Surrogate-model predictions

formula  theory  remark  ideal work of separation [J/m^2]
Sr(0001) on MoN(101̄1)  ML-r²SCAN+rVV10  -  2.31
Ni₃Si(111) on Fe(100)  ML-r²SCAN+rVV10  -  4.21
Sc₂C(0001) on TiO(201̄)  ML-r²SCAN+rVV10  -  2.07
LaSn₃(110) on PtGe₂(110)  ML-r²SCAN+rVV10  -  1.42
R-3m RbSmS2(10-14) on P21 Te2O5(100)  ML-r²SCAN+rVV10  -  1.05
CdF₂(111) on Ca₃VN₃(001)  ML-r²SCAN+rVV10  -  2
MoB(001) on YNiBi(110)  ML-r²SCAN+rVV10  this method failed a lab check: work of separation  2.68
YCuS₂(100) on Cu₃PSe₄(010)  ML-r²SCAN+rVV10  -  0.74
TiTe₂(0001) on Rb₂S(111)  ML-r²SCAN+rVV10  this method failed a lab check: work of separation  0.26
CuAu₃(111) on rhombohedral Ga₂O₃(0001)  ML-r²SCAN+rVV10  this method failed a lab check: work of separation  1.13
VH₂(110) on PtCoO₂(011̄2)  ML-r²SCAN+rVV10  -  3.09
Cu₃TaSe₄(100) on LiCoO₂(101̄4)  ML-r²SCAN+rVV10  -  0.83
SrMg(100) on LaYO₃(100)  ML-r²SCAN+rVV10  this method failed a lab check: work of separation  1.11
Th(100) on trigonal GeO₂(011̄1)  ML-r²SCAN+rVV10  this method failed a lab check: work of separation  3.58
TaB(010) on PbSe(100)  ML-r²SCAN+rVV10  this method failed a lab check: work of separation  2.62
TiAlN₂(001) [rock salt (100)] on NiSi₃P₄(102)  ML-r²SCAN+rVV10  this method failed a lab check: work of separation  1.94